Values estimated by a neural network for materials that may not exist (not simulated directly)

According to ML-r2SCAN+rVV10, CsNiAs [P4/nmm] has a B_0 of 23 GPa.
According to ML-r2SCAN, NiBiPdRhO5 [Imm2] has a B_0 of 150 GPa.
At the ML-r2SCAN+rVV10 level, NbOs3B [Pm-3m] shows a B_0 of 340 GPa.
At the ML-r2SCAN level, Cu2GaS3 [Imm2] shows a B_0 of 87 GPa.
At the ML-r2SCAN level, GaSnI4 [C2/m] shows a B_0 of 8 GPa.
According to ML-r2SCAN, TaV2Pd8 [C2/m] has a B_0 of 188 GPa.
At the ML-r2SCAN level, Cs3SrIn3H14 [Pbam] shows a B_0 of 13 GPa.
At the ML-r2SCAN level, SrLaRh2O6 [R3] shows a B_0 of 164 GPa.
According to ML-r2SCAN, Hf5MoRu4 [P4/mmm] has a B_0 of 201 GPa.
At the ML-r2SCAN+U level, SrH2 [C2/m] shows a B_0 of 33 GPa.
According to ML-r2SCAN, Nb3Sn8Cu [R3m] has a B_0 of 87 GPa.
At the ML-r2SCAN level, Sc3NiRu2 [P4/mmm] shows a B_0 of 138 GPa.
At the ML-r2SCAN level, La2MoO4(SeO3)2 [P-1] shows a B_0 of 65 GPa.
According to ML-r2SCAN, Ir16CAl15 [Cm] has a B_0 of 246 GPa.
According to ML-r2SCAN, Ta3MnZn8Cu2Ru9 [P3m1] has a B_0 of 201 GPa.
At the ML-r2SCAN level, CrPdSb6 [C2/m] shows a B_0 of 68 GPa.